Estimates, from a fitted model

For each compound: ML-estimated band gap [eV]; ML-estimated bulk modulus [GPa]; ML-estimated enthalpy of formation from the elements [eV/atom]
SrYGe4N7: 3.38 149 -0.70
SrAg2SnSe0.4S3.6: 1.63 40.5 -0.85
BaCuSe3As: 1.64 32.4 -0.92
Cs1.94Rb0.06Hg3S4 (cesium rubidium mercury sulfide): 2.74 24.7 -0.72
Al0.98Ga1.02O3 (aluminum gallium oxide): 6.13 224 -2.86
AsOsSe (P2_1/c, No. 14): 0.98 153 -0.36
Sr3Al3Sb5 (R-3c): 0.93 40.9 -0.76
Ga1.2In0.8Se3 (gallium indium selenide): 2.19 38.1 -0.75
CsEuFePO6: 2.59 82 -2.68
cesium hexabromoselenate(IV) (Cs2SeBr6): 2.19 14.1 -1.08
NaAg5(PS4)2: 2.51 44.9 -0.41
Ir0.268Rh0.402Te2 (iridium rhodium telluride): 0.16 87 -0.36
Zn0.97Be0.03Se (zinc beryllium selenide): 2.76 66 -0.86
Cs2SrSiS3O: 4.03 25.3 -1.94
CsBr0.8B0.2: 2.21 12.6 -1.50
SnIr3Se2.4O5.6: 1.18 138 -0.94
Ge4P4Ru: 1.46 105 -0.33
Sm0.95Nd0.05CoOSe: 0.90 82 -2.04
Sr3HoH9 (strontium holmium hydride): 2.87 45.7 -0.62
V2Gd2IO9: 3.14 92 -2.82
MgTi4Cu4Hg2N13: 1.13 152 -0.44
N0.95P0.05InTe2O6: 3.68 40.5 -1.16
Te0.99Se0.01 (P2_1/c, No. 14): 0.38 18.6 -0.01
SiAg1.95Na0.05O3: 2.65 91 -1.63